Machine-learning estimates, not calculations

crystal & theory & remark & work of separation [J/m^2] \\
\hline
LaCrO₃(001) grown on SiC(110) (F4̄3m) & ML-predicted r2SCAN+rVV10 & - & 3.8 \\
WSi₂(110) grown on Cr₂AlC(0001) & ML-predicted r2SCAN+rVV10 & - & 5.3 \\
Pt₆Si₅(001) grown on MgAg(110) & ML-predicted r2SCAN+rVV10 & - & 2.7 \\
Ag(001) on SrO(110) (rock salt structure) & ML-predicted r2SCAN+rVV10 & this method failed a lab check: a work of adhesion's change between two substrates & 1 \\
YH₂(110) grown on Ni₃Sn₄(001) & ML-predicted r2SCAN+rVV10 & - & 1.8 \\
TiB₂(101̄1) grown on Fe(111) & ML-predicted r2SCAN+rVV10 & - & 3.8 \\
YZn(110) grown on SrZnF₄(101) & ML-predicted r2SCAN+rVV10 & this method failed a lab check: work of separation & 2.3 \\
Ti₅Si₄(001) grown on Li(100) & ML-predicted r2SCAN+rVV10 & - & 2 \\
BaNbO₃(100) grown on Co₂B(101) & ML-predicted r2SCAN+rVV10 & - & 3 \\
NdZn(100) grown on ZrPtGe(100) & ML-predicted r2SCAN+rVV10 & - & 3.2 \\
I41md TaP(001) on Fd-3m Si(111) & ML-predicted r2SCAN+rVV10 & this method failed a lab check: work of separation & 4.3 \\
I4/mmm TiAl3(112) on Cmcm Ca3VN3(100) & ML-predicted r2SCAN+rVV10 & this method failed a lab check: work of separation & 1.2 \\
Pm-3m TiRu(110) on P-421c Pd4S(001) & ML-predicted r2SCAN+rVV10 & - & 4.5 \\
LaNi₂(110) grown on K₂S(110) & ML-predicted r2SCAN+rVV10 & this method failed a lab check: work of separation & 1 \\
rock salt-type LiF(001)–CoAl(110) interface & ML-predicted r2SCAN+rVV10 & this method failed a lab check: a work of adhesion's change between two substrates & 0.3 \\
CoGe(110) grown on BaMg₂Sb₂(0001) & ML-predicted r2SCAN+rVV10 & this method failed a lab check: work of separation & 1.6 \\
Nb₃B₂(100) grown on YNi₂(100) & ML-predicted r2SCAN+rVV10 & - & 4.2 \\
WSi₂(110) grown on NdCd(100) & ML-predicted r2SCAN+rVV10 & - & 3.1 \\
cubic ZnS(110) grown on K₃AuO(110) & ML-predicted r2SCAN+rVV10 & - & 0.5 \\
Na(100) grown on Cu(100) & ML-predicted r2SCAN+rVV10 & - & 1.2 \\
fluorite-type CeO₂(110)–Be(0001) interface & ML-predicted r2SCAN+rVV10 & this method failed a lab check: a work of adhesion's change between two substrates & 1.2 \\
Pnma PdSi(101) on R-3m TlBiS2(0001) & ML-predicted r2SCAN+rVV10 & this method failed a lab check: work of separation & 0.6 \\
CuAu(001) grown on BiSe₂(100) & ML-predicted r2SCAN+rVV10 & this method failed a lab check: work of separation & 2 \\
Pm-3m NbIr3(100) on Fd-3m MgIn2S4(100) & ML-predicted r2SCAN+rVV10 & this method failed a lab check: work of separation & 2.5 \\
P63/mmc PtSb(10-10) on I4/mmm TaNi2(001) & ML-predicted r2SCAN+rVV10 & - & 2.8 \\
V₃Sb(111) grown on Re(0001) & ML-predicted r2SCAN+rVV10 & - & 4.6 \\
Cu₃Au(100) grown on SrSb₂O₆(101̄2) & ML-predicted r2SCAN+rVV10 & this method failed a lab check: work of separation & 1.7 \\
GaSb(111)A grown on ThSe₂(001) & ML-predicted r2SCAN+rVV10 & - & 0.9 \\
Aem2 Ta3S2(010) on Fm-3m Ni(111) & ML-predicted r2SCAN+rVV10 & - & 1.5 \\
Ir(110) grown on ScSb(100) & ML-predicted r2SCAN+rVV10 & - & 3.3 \\
Pm-3m Ti3AlN(111) on Cmcm NiB(110) & ML-predicted r2SCAN+rVV10 & - & 4.4 \\
P-31m Ta2N(0001) on Fm-3m ZrO2(110) & ML-predicted r2SCAN+rVV10 & this method failed a lab check: work of separation & 2.6 \\